Estimated by a model fitted to DFT

* Cmcm TaB(010) on Fm-3m Pb(100): estimated r²SCAN+rVV10 work of separation 3 J/m²
* I4/mmm HfH2(101) grown on P42/mnm MnF2(101): estimated r²SCAN+rVV10 (remark: this method failed a lab check: work of separation) work of separation 1.6 J/m²
* Pm-3m LuMg(100) on Pnma NiSi(001): estimated r²SCAN+rVV10 work of separation 3.7 J/m²